Estimated by a model fitted to DFT

When Pm-3m TbHg(111) on P3112 V6C5(0001) is calculated with ML-estimated r2SCAN+rVV10, the work of separation is 3.69 J/m².

We ran ML-estimated r2SCAN+rVV10 on PdTe(0001) grown on Zr5Al3C(0001) and found that its work of separation is 3.64 J/m².

We ran ML-estimated r2SCAN+rVV10 on Hf5Te4(110) grown on Pd7Se2(001) and found that its work of separation is 1.92 J/m².

We ran ML-estimated r2SCAN+rVV10 on P42/mnm RuO2(110) on Fm-3m Cu(110) and found that its work of separation is 1.97 J/m².

When SrZnO2(001) grown on GaAs(100) is calculated with ML-estimated r2SCAN+rVV10, the work of separation is 1.26 J/m².

When HoHg(100) grown on ZrN(100) is calculated with ML-estimated r2SCAN+rVV10, the work of separation is 2.32 J/m².

When ScPdSb(100) grown on ScNiSb(100) is calculated with ML-estimated r2SCAN+rVV10, the work of separation is 2.42 J/m².

When Pd2Ge(10-10) grown on WN(0001) is calculated with ML-estimated r2SCAN+rVV10, the work of separation is 4.38 J/m².

When Sc3InN(111) grown on CdBr2(0001) is calculated with ML-estimated r2SCAN+rVV10 (remark: this method failed a lab check: work of separation), the work of separation is 1.58 J/m².

When ZnP2(001) grown on Sc2O3(100) is calculated with ML-estimated r2SCAN+rVV10, the work of separation is 0.93 J/m².

When Pt3Sn(111) on top of VSi-terminated V3Si(001) is calculated with ML-estimated r2SCAN+rVV10 (remark: this method has passed no lab check, and failed one on pairs that react), the work of separation is 4.02 J/m².

When Pm-3m YB6(110) on Fm-3m LiH(100) is calculated with ML-estimated r2SCAN+rVV10 (remark: this method failed a lab check: work of separation), the work of separation is 2.2 J/m².